## KZnP (F-43m)
ML-r2SCAN results
remark: without LO-TO splitting
top zone-centre optical mode: 257 1/cm

## Al6Fe4O15 (P-42m)
ML-HSE06 results
remark: without LO-TO splitting
top zone-centre optical mode: 854 1/cm

## C15H9N (Fdd2)
ML-r2SCAN results
remark: without LO-TO splitting
top zone-centre optical mode: 3305 1/cm

## PmLa(BO3)2 (R-3)
ML-r2SCAN results
remark: without LO-TO splitting
top zone-centre optical mode: 1244 1/cm

## Bi12BO20 (I222)
ML-r2SCAN+U results
remark: without LO-TO splitting
top zone-centre optical mode: 848 1/cm

## AgPa3O8 (Pm-3m)
ML-HSE06 results
remark: without LO-TO splitting
top zone-centre optical mode: 664 1/cm

## Zn(IO3)F (P212121)
ML-HSE06 results
remark: without LO-TO splitting
top zone-centre optical mode: 860 1/cm

## Nb4Ru7Ge6 (Im-3m)
ML-r2SCAN results
remark: without LO-TO splitting
top zone-centre optical mode: 277 1/cm